Surrogate-model predictions

## Sb(0001) coating on LiF(110)
ML-r²SCAN+rVV10 results
remark: this method failed a lab check: a work of adhesion's change between two substrates
ideal work of separation: 0.23 J/m²

## Cmcm ScGe2(001) on Fm-3m Ir(100)
ML-r²SCAN+rVV10 results
ideal work of separation: 4.81 J/m²

## orthorhombic BaCl2(001) covered by α-Mg3Sb2(10-11)
ML-r²SCAN+rVV10 results
ideal work of separation: 0.64 J/m²

## hexagonal Pd2Si(10-10) covered by hexagonal Zr(0001)
ML-r²SCAN+rVV10 results
ideal work of separation: 4.09 J/m²

## orthorhombic antiperovskite Sr3SiO(010) covered by cubic Nb3Al2C(100)
ML-r²SCAN+rVV10 results
remark: this method failed a lab check: work of separation
ideal work of separation: 2.04 J/m²

## orthorhombic V2MoO8(010) covered by orthorhombic ZrSi(001)
ML-r²SCAN+rVV10 results
remark: this method failed a lab check: work of separation
ideal work of separation: 2.76 J/m²

## hexagonal Dy(10-10) covered by hexagonal NbSe2(0001)
ML-r²SCAN+rVV10 results
ideal work of separation: 2.39 J/m²

## P63/mmc Zr3Al3C5(0001) on I41/amd BaCu2O2(100)
ML-r²SCAN+rVV10 results
remark: this method failed a lab check: work of separation
ideal work of separation: 2.41 J/m²

## Al(001) on WO2(111) (tugarinovite structure)
ML-r²SCAN+rVV10 results
remark: this method has passed no lab check, and failed one on pairs that react
ideal work of separation: 1.91 J/m²

## rhombohedral RbTbSe2(10-14) covered by tetragonal WSi2(101)
ML-r²SCAN+rVV10 results
remark: this method failed a lab check: work of separation
ideal work of separation: 0.82 J/m²

## Mo(110) coating on LaGaO3(100)
ML-r²SCAN+rVV10 results
remark: this method failed a lab check: a work of adhesion's change between two substrates
ideal work of separation: 2.49 J/m²

## cubic ZnS(110) covered by tetragonal CuGaSe2(110)
ML-r²SCAN+rVV10 results
ideal work of separation: 1.18 J/m²